* LiMg$_{2}$Bi$_{3}$Te$_{7}$ in #3, temperature: 300: ML-r2SCAN+rVV10 mean lattice thermal conductivity with one isotope of each element at 300 K by the Boltzmann equation in r2SCAN 0.94 W/(m K)